Estimates, from a fitted model

Columns: ML-estimated elastic constant C33 [GPa]; ML-estimated formation enthalpy [eV/atom]; ML-estimated bulk modulus K [GPa]; ML-estimated room-temperature thermal conductivity [W/mK]; ML-estimated atomic volume [Å³ per atom]
CoGa2: 275 -0.26 128 35 14.31
CdBrF (P4/nmm, No. 129): 43.0 -1.74 41.1 1.6 20.2
RbZnCl3: 31.6 -1.84 15.6 0.72 28.2
SrNi2B2C: 213 -0.34 150 32 11.75
AlS: 38.1 -1.22 31.9 12 20.9
Mg0.99Mn0.01O2H2: 48.8 -1.92 40.8 16 8.19
ScSbO4: 421 -2.65 201 28 11.54
Al0.4Sc0.6N: 368 -1.90 200 9 10.47
NdNb6W10: 360 0.02 240 30 17.52
YMnS3: 125 -1.64 70 1.5 20.2
MnPt0.9Au0.1: 255 -0.49 179 35 14.80
Mg0.99Sr0.01O2H2: 52 -1.93 41.4 15 8.27
Rh2Ti: 324 -0.62 219 17 14.38
ZnBrF: 40.1 -1.85 32.4 1.9 19.86
Be0.15Zn0.85O: 226 -1.99 149 12 11.19
YCo2B2C: 284 -0.49 192 25 10.87
Ga5GeB2: 146 -0.03 89 27 15.27
Eu2Ge3O9: 164 -2.58 102 4.2 13.40
AlPtS: 247 -0.88 133 7.6 16.69
F (P6_3/mmc, No. 194): 10.6 -0.22 3.87 2.5 15.11
Ti3Ga0.4Al0.6 (P6_3/mmc, No. 194): 221 -0.30 110 7.1 16.68
RbSnCl3: 28.6 -1.59 16.8 0.65 32.2
ErTaS4 (I4_1/amd, No. 141): 148 -1.58 70 1.9 22.0
RbEuCl3: 40.2 -2.57 22.7 1.1 32.9